At the ML-r2SCAN level, AgZrAu2 (Fm-3m) shows a shear-wave speed c_s of 1.52 km/s.